Estimates, from a fitted model

Each compound, then its ML-estimated Young's modulus E [GPa]
Sm0.95Ir0.05S 95
V0.2Ta0.8 169
Nb4Co4Ge7 252
CoH2 173
Cr0.99Mn0.01N0.97 434
Pt3.13Pr0.87 (space group Fm-3m, no. 225) 179
Rb3As2 20.0
ScY5As 74
KNaCrO4 39.8
ScTa2 (space group Fd-3m, no. 227) 108
Gd0.78Mo0.22C 199
Ga1.6Au0.4O3 177
Rh4Sb7.4Sn4.6 125
Tb3NbO7 195
InH12Mg4N 56
Ho2B 87
BeSiTa (space group Im-3m, no. 229) 301
DyEu3O6 154
NaTaZnP2O9 94
Ca2Zr2SiSnC 133
SnAl4Se7 43.5
Ba5Mn2Pt2O9 112
La2Ru5C3 192
Mo4.97W0.03Si3 334
Ba0.92Ni4Sb3.51Sn8.49 104
W4CrBi2 127
Ba2SrMoSe6 40.9
Na2CaGe 39.3
Ti0.2V0.8C (space group Fm-3m, no. 225) 472
Ta0.76Nb0.24C 503
Ta0.87V0.13C 516
Ta0.9Fe0.1 208